# Approximate values from a learned model for materials that may not exist

| Formula | Symmetry | Theory | Refractive index at long wavelengths |
|---|---|---|---|
| KSr₂YBr₈ | P2/m, monoclinic | ML-r2SCAN+rVV10 shifted to the HSE06 gap | 1.73 |
| Ga₂PtSe₂O₃ | Pnma, orthorhombic | ML-r2SCAN shifted to the HSE06 gap | 2.57 |
| CdRh₂O₄ | Fd3̄m, cubic | ML-r2SCAN shifted to the HSE06 gap | 2.49 |
| Zn2Sb4Se9 | R-3 | ML-r2SCAN+rVV10 shifted to the HSE06 gap | 3.76 |
| Li₂CaMg₂Si₂ | R3̄m, rhombohedral | ML-r2SCAN shifted to the HSE06 gap | 3.65 |
| Al2TaO(BO3)2 | R32 | ML-r2SCAN+U shifted to the HSE06 gap | 1.69 |
| Cs2NaPaBr8 | Pmmm | ML-r2SCAN+rVV10 shifted to the HSE06 gap | 1.82 |
| CdSnSbP | I2₁2₁2₁, orthorhombic | ML-r2SCAN+rVV10 shifted to the HSE06 gap | 3.80 |
| C₈H₁₄CaI₂N₆O₄ | P1̄, triclinic | ML-r2SCAN+rVV10 shifted to the HSE06 gap | 1.75 |
| FeAsF₆ | Fm3̄m, cubic | ML-r2SCAN shifted to the HSE06 gap + spin-orbit coupling | 1.65 |
| P₂₄H₃₂N₈O₆S₂ | P1̄, triclinic | ML-r2SCAN+rVV10 shifted to the HSE06 gap | 1.92 |
| NaRuO3 | R-3c | ML-r2SCAN shifted to the HSE06 gap | 3.35 |
| MnTe | Fm3̄m, cubic | ML-r2SCAN shifted to the HSE06 gap | 3.26 |
| Ba2AlWO6 | I4/mmm | ML-r2SCAN+U shifted to the HSE06 gap | 2.19 |
| KAgSeBr₆ | Cmcm, orthorhombic | ML-r2SCAN shifted to the HSE06 gap + spin-orbit coupling | 2.40 |
| C₁₄H₁₂O₈Cd₂ | I4₁/a, tetragonal | ML-r2SCAN+rVV10 shifted to the HSE06 gap | 1.70 |
| MgCr2S4 | C2/m | ML-r2SCAN shifted to the HSE06 gap | 2.75 |
| InSbSeS₂ | P2₁/m, monoclinic | ML-r2SCAN shifted to the HSE06 gap + spin-orbit coupling | 3.17 |
| Bi₂Zr₃O₁₂ | P4̄2₁m, tetragonal | ML-r2SCAN shifted to the HSE06 gap | 2.16 |
| C₁₇H₁₂ClN₃O₅ | P1̄, triclinic | ML-r2SCAN+rVV10 shifted to the HSE06 gap | 1.85 |
| KSb₄F₁₃ | I4̄, tetragonal | ML-r2SCAN shifted to the HSE06 gap | 1.64 |
| La₄Ti₃O₈Se₄ | C2, monoclinic | ML-r2SCAN shifted to the HSE06 gap | 2.57 |
| ordered Ba₀.₅Ca₀.₅Na₂Ta₂O₇ | C2/c, monoclinic | ML-r2SCAN shifted to the HSE06 gap | 1.96 |
| In(PoO₃)(OH) | P1̄, triclinic | ML-r2SCAN shifted to the HSE06 gap | 2.06 |
| ScNS | Pmmn | ML-r2SCAN+rVV10 shifted to the HSE06 gap | 2.68 |
| Cu2InLaTe4 | I-42m | ML-r2SCAN+rVV10 shifted to the HSE06 gap | 3.20 |
| CaHCl | P4/nmm, tetragonal | ML-r2SCAN+rVV10 shifted to the HSE06 gap | 1.87 |
| BaAg₂SnSe₄ | Ama2, orthorhombic | ML-r2SCAN shifted to the HSE06 gap + spin-orbit coupling | 2.65 |
| Sr2PdTiO5 | Cmcm | ML-r2SCAN shifted to the HSE06 gap | 2.20 |
| Rb₂NiCl₅ | I4mm, tetragonal | ML-r2SCAN+U+rVV10 shifted to the HSE06 gap | 2.25 |
| KInCl₃ | R3, rhombohedral | ML-r2SCAN+rVV10 shifted to the HSE06 gap | 1.80 |
| Y₂F₄Se | R3̄m, rhombohedral | ML-r2SCAN shifted to the HSE06 gap | 1.99 |